These calculated values have been blurred a little, so none is exact.

With approximate r²SCAN, the segregation energy (from the interior of Ge) for tin substituted for germanium or silicon at the interface of Ge grown on Si(110) (0.8×10¹⁴ atoms/cm²) is -0.10 eV.
We report the approximate r²SCAN segregation energy (from the interior of In0.25Ga0.75As) for the In0.25Ga0.75As/GaAs(001) heterojunction with an interfacial Te_As defect (1.56×10¹⁴ atoms/cm²) as about 0.1 eV.
The approximate r²SCAN prediction for the segregation energy (from the interior of GaP) of interstitial O at the GaP/Si(001) interface (1.69×10¹⁴ atoms/cm²) is about -1.61 eV.
In the approximate r²SCAN description of the In0.5Al0.5As/In0.5Ga0.5As(001) heterojunction with an interfacial Sb_As defect (1.44×10¹⁴ atoms/cm²), the segregation energy (from the interior of In0.5Ga0.5As) is -0.03 eV.
Using approximate r²SCAN, we find that the segregation energy (from the interior of Si) for bismuth substituted for germanium or silicon at the interface of Ge grown on Si(001) (0.84×10¹⁴ atoms/cm²) is about 0.1 eV.
With exchange and correlation described by approximate HSE, the segregation energy (from the interior of Al0.25Ga0.75As) for Zn substituting for Al or Ga at the Al0.25Ga0.75As/GaAs(001) interface (1.56×10¹⁴ atoms/cm²) is about 0.0 eV.
The approximate HSE data give the segregation energy (from the interior of Ge) for Cu_i at the Ge/Si(111) heterointerface (1.95×10¹⁴ atoms/cm²) (remark: another sort of site lies lower) as about -0.5 eV.
The value we adopt for the approximate r²SCAN segregation energy (from the interior of In0.5Al0.5As) of Se substituting for As or P at the In0.5Al0.5As/InP(001) interface (0.72×10¹⁴ atoms/cm²) is -0.2 eV.
